crystal	space group	method	surface energy [J/m2]
Nd2SnTe4(112) surface	I-42d, no. 122	ML-r²SCAN	0.37
PtPdMg(210) surface	Pnma, no. 62	ML-r²SCAN	1.41
In2Mn15Cu2Ta(32-1) surface	C2/m, no. 12	ML-r²SCAN	1.59
MgLi6Te4(11-20) surface	P63mc, no. 186	ML-r²SCAN	0.29
ordered Hg0.2Zn0.8Se(100) surface	P21, no. 4	ML-r²SCAN+rVV10	0.43
Ni4GaAl3Mn2Zr(110) surface	Pmn21, no. 31	ML-r²SCAN	1.89
Al2Pd2Ba(001) surface	I4/mmm, no. 139	ML-r²SCAN	0.77
Sn3Pd7(100) surface	C2/m, no. 12	ML-r²SCAN	1.22
W5Ta3Ge4(010) surface	C2/m, no. 12	ML-r²SCAN	2.03
PbBaS2(010) surface	Amm2, no. 38	ML-r²SCAN+rVV10	0.53
Ir2Pt3AsSi3(010) surface	Pmmn, no. 59	ML-r²SCAN	1.09
Y2Al(11-22) surface	P63/mmc, no. 194	ML-r²SCAN	1.15
RhMgCsF6(121) surface	Imma, no. 74	ML-r²SCAN	0.72
V14Fe4O23(010) surface	Cmmm, no. 65	ML-r²SCAN	1.30
Sc2LuY2Dy(10-14) surface	R-3m, no. 166	ML-r²SCAN	1.11
Hf3ZnZr3(112) surface	I-4, no. 82	ML-r²SCAN	1.84